Estimated by a model fitted to DFT

We ran estimated r²SCAN+rVV10 on AlInP2 (001) (P-4m2) [zincblende (100)] on MgAl2O4 (100) (Fd-3m) and found that its W_sep is 1.6 J m⁻².
We ran estimated r²SCAN+rVV10 on Cr3Si (110) (Pm-3n) on CuInS2 (110) (I-42d) (remark: this method failed a lab check: work of separation) and found that its W_sep is 2.9 J m⁻².